Machine-learning estimates, not calculations

| compound | theory | remark | work of separation [J/m^2] |
|---|---|---|---|
| CrSi2-type NbGe2(0001) on rhombohedral Sb(0001) | surrogate r2SCAN+rVV10 | - | 1.15 |
| TaN(10-10) (P-6m2) on rhombohedral InSe(0001) | surrogate r2SCAN+rVV10 | this method failed a lab check: work of separation | 0.32 |
| trigonal BaMg2Bi2(10-11) on cubic Ag2O(100) | surrogate r2SCAN+rVV10 | - | 2.01 |
| D019 Ti3Al(0001) on full-Heusler Co2MnSn(100) | surrogate r2SCAN+rVV10 | - | 4.89 |
| rhombohedral Sb(0001) on body-centered cubic V(100) | surrogate r2SCAN+rVV10 | - | 2.47 |
| K(110)/baddeleyite-type ZrO2(111) interface | surrogate r2SCAN+rVV10 | this method failed a lab check: a work of adhesion's change between two substrates | 0.56 |
| orthorhombic YF3(101) on cubic AlAs(111)A | surrogate r2SCAN+rVV10 | - | 0.86 |
| cubic LaRu2(111) on orthorhombic Pd3Te2(010) | surrogate r2SCAN+rVV10 | - | 2.63 |
| tetragonal FePt(001) on hexagonal GaN(11-20) | surrogate r2SCAN+rVV10 | this method failed a lab check: work of separation | 2.87 |
| tetragonal Ta2Ni(110) on trigonal Se(10-10) | surrogate r2SCAN+rVV10 | this method failed a lab check: work of separation | 4.34 |
| Pb(111)/HfSiO4(100) interface | surrogate r2SCAN+rVV10 | this method failed a lab check: a work of adhesion's change between two substrates | 0.39 |
| ε-Cu15Si4(100) on tetragonal MnAl(001) | surrogate r2SCAN+rVV10 | - | 3.5 |
| Rh(001) on RuB2(210) (ruthenium diboride structure) | surrogate r2SCAN+rVV10 | this method has passed no lab check, and failed one on pairs that react | 4.45 |
| Cmcm VB(001) on I4/mmm VNi3(112) | surrogate r2SCAN+rVV10 | - | 5.09 |
| hexagonal Ti(10-10) on bct In(001) | surrogate r2SCAN+rVV10 | - | 3 |
| P63mc ZnO(10-10) on Pna21 ZnGeN2(100) | surrogate r2SCAN+rVV10 | - | 3.16 |